Rough figures, taken from calculations and perturbed at random.

For reference, the approximate HSE06 binding energy for neutral pair from neutral constituents (> 0 is attractive) for a silicon-for-indium substitution complexed with a tellurium-for-arsenic substitution in CuAu-I ordered In0.5Ga0.5As (an ordered alloy) is about -0.57 eV.
In the approximate r2SCAN (VASP, relaxed, spin orbit: False) description of In-doped a-Ti0.50Si0.50/Si contact sample 3 (dopant on Si site 4, layer 2, coordination: 2 Ti + 4 Si), the change in n-type Schottky barrier height is about 0.3 eV.
For the AlCu/silica interface (remark: a learned potential made the glass), the unrelaxed work of separation expected from approximate r2SCAN is 0.70 J/m^2.
In approximate PBE0, the (1-/1+) transition level above the valence band associated with a beryllium-for-gallium substitution complexed with a nitrogen-for-oxygen substitution in beta-Ga2O3 (remark: Be_Ga–N_O(+1) is lower with its parts further apart) is 3.18 eV.
Our approximate r2SCAN estimate of the 3D migration energy E_m (upper bound) for diffusion of the F_O-Va_O complex in La2O3 (P-3m1, hexagonal, q = +3) (remark: The guest and the vacancy have formal charges of one sign, so they may repel, and be kept together only by the definition) is 0.65 eV.
Approximate r2SCAN energy on the Ga site in the eighth atomic layer of GaAs relative to the main interface site for Mg in place of Al or Ga at the interface of AlAs on GaAs(001) (1.56×10¹⁴ per cm²): -0.04 eV.
Method: approximate r2SCAN; property: E_seg per defect; structure: a vacancy-containing Ru (11-22) grain boundary (large-volume Ru site vacant); value: about -0.1 eV.
The approximate r2SCAN+rVV10 with HSE06 band edges number for the conduction band step from SiC2N4 to PrOBr of P4/nmm PrOBr(001) on Pn-3m SiC2N4(100) (remark: 4f levels left out) is -1.3 eV.
Next is Hf on Si's site next to P on Si's site in α-quartz SiO2 (P3221) (remark: Hf_Si–P_Si(-1) has rearranged away from the named sites; the host may rearrange around Hf_Si–P_Si(-1)), where approximate HSE06 puts the binding energy for (Hf_Si–P_Si)¹⁻ from Hf_Si⁰ + P_Si¹⁻ (> 0 is attractive) at about 1.80 eV.
The approximate HSE06 binding energy for neutral pair from neutral constituents (> 0 is attractive) for Si on Ga's site next to Zn on Ga's site in wurtzite GaN (P63mc) is about 3.55 eV.
The approximate r2SCAN (VASP, unrelaxed) change in n-type Schottky barrier height for substitutional Se on Si site 2 of plane 2, with 4 Si nearest neighbors, in sample 4 of an amorphous Ni0.50Si0.50 contact to Si is -0.81 eV.
The short answer is that the approximate HSE06 interface segregation energy E_seg with respect to bulk Ge for substitutional Be on Ge or Si sites at the Ge/Si(111) interface (1.95×10¹⁴ per cm²) is about 0.23 eV.
Based on approximate r2SCAN (VASP, relaxed), the change in n-type Schottky barrier height for Sb at film void site 1 (neighbors Ti ×3, Ge ×5) in a-Ti0.50Ge0.50/Ge contact stack sample #1 is estimated at about -0.03 eV.
The approximate r2SCAN+rVV10 data give the work of interfacial separation for a film of Pd3B(001) on cadmium diphosphide (100) (remark: this method failed a lab check: work of separation) as about 1.8 J/m^2.
Based on approximate HSE06, the binding energy for (Ta_Hf–Va_O)³⁻ from Ta_Hf³⁻ + Va_O⁰ (> 0 is attractive) for a tantalum-for-hafnium substitution complexed with a vacant oxygen site in ordered Hf0.5Zr0.5O2 (Pc, an ordered alloy) (remark: some electrons of Ta_Hf(-3) may be the host's own) is estimated at 1.1 eV.
We consider a substitutional Mg impurity (Al or Ga site) at the Al0.25Ga0.75N/GaN(0001) interface (2.85×10¹⁴ per cm²), for which the approximate r2SCAN segregation energy from bulk Al0.25Ga0.75N is 0.01 eV.
The short answer is that the approximate HSE06 metastable (2-/1-) double acceptor level above the valence band for a germanium-for-zirconium substitution complexed with a titanium-for-zirconium substitution in m-O2Zr is 2.88 eV.
